These calculated values have been blurred a little, so none is exact.

With approximate r2SCAN with HSE06 band edges, the n-type Schottky barrier for PtGa2 on Si(001) (remark: this method failed its lab check) is about 0.99 eV.
Density functional theory with approximate r2SCAN+rVV10 with HSE06 band edges puts the n-type Schottky barrier for a film of cubic TiC(100) on orthorhombic Sr2In2O5(100) (remark: this method failed a lab check: a barrier's change between two metals on one substrate) at about 1.71 eV.
For CuAu(101) on ZrO2(001) (tetragonal zirconia structure), we find the approximate r2SCAN+rVV10 with HSE06 band edges n-type Schottky barrier to be about 0.9 eV.
The approximate r2SCAN with HSE06 band edges prediction for the n-type Schottky barrier of the NbGe2/InGaP2(110) interface (remark: this method failed a lab check: a barrier's change between two contacts on one III–V crystal; this method failed a lab check: a barrier's change between two nitrides or other such compounds on Si or Ge) is about 1.34 eV.
For Pm-3m VTc(100) on C2/m MnPS3(001) (remark: this method failed a lab check: a barrier's change between two metals on one substrate), approximate r2SCAN+rVV10 with HSE06 band edges gives the n-type Schottky barrier as 1.13 eV.
Approximate r2SCAN+rVV10 with HSE06 band edges n-type Schottky barrier for a film of hexagonal WC(10-10) on tetragonal AgGaSe2(110) (remark: this method failed a lab check: a barrier's change between two metals on one substrate): -0.09 eV.
Approximate r2SCAN+rVV10 with HSE06 band edges predicts the n-type Schottky barrier for P63/mmc Cr2AlC(10-10) on F-43m AlAs(110) (remark: this method failed a lab check: a barrier's change between two metals on one substrate) to be 0.40 eV.
The approximate r2SCAN with HSE06 band edges result for the n-type Schottky barrier of the RhGa/O-terminated diamond(110) interface (remark: this method failed its lab check) is 3.38 eV.
With approximate r2SCAN with HSE06 band edges, the n-type Schottky barrier for the Rh/CdZnTe2(110) interface (remark: this method failed a lab check: a barrier's change between two contacts on one III–V crystal; this method failed a lab check: a barrier's change between two nitrides or other such compounds on Si or Ge) is 1.0 eV.
Result for the RhSi/Ge(110) interface, approximate r2SCAN with HSE06 band edges level, n-type Schottky barrier: about 0.94 eV.
At the approximate r2SCAN with HSE06 band edges level, the n-type Schottky barrier for the Zr2Ni/AlN(10-10) interface (remark: this method failed its lab check) is about 2.63 eV.
With approximate r2SCAN with HSE06 band edges, the n-type Schottky barrier for the ScSi/H-terminated diamond(001) interface (remark: this method failed its lab check) is about 4.0 eV.
The n-type Schottky barrier that approximate r2SCAN with HSE06 band edges assigns to the Ni2B/ZnO(10-10) interface (remark: this method failed its lab check) is about 0.06 eV.
Going by approximate r2SCAN+rVV10 with HSE06 band edges, the n-type Schottky barrier for a film of TiSi2(001) [Cmcm] on tetragonal ScVO4(101) (remark: this method failed a lab check: a barrier's change between two metals on one substrate) should be about 0.31 eV.
For reference, the approximate r2SCAN with HSE06 band edges n-type Schottky barrier for the TiGe2/Ge(001) interface is 0.2 eV.
Approximate r2SCAN+rVV10 with HSE06 band edges | a film of rhombohedral As(0001) on tetragonal ZnGeP2(110) (remark: this method failed a lab check: a barrier's change between two metals on one substrate) | n-type Schottky barrier | 1.33 eV
Approximate r2SCAN with HSE06 band edges predicts the n-type Schottky barrier for the Ti5Ge3/InAlAs2(001) interface (remark: this method failed a lab check: a barrier's change between two contacts on one III–V crystal; this method failed a lab check: a barrier's change between two nitrides or other such compounds on Si or Ge) to be 0.9 eV.
We report the approximate r2SCAN+rVV10 with HSE06 band edges n-type Schottky barrier for a film of orthorhombic NiSi(001) on X1-La2SiO5(10-1) (remark: this method failed a lab check: a barrier's change between two metals on one substrate) as 2.40 eV.
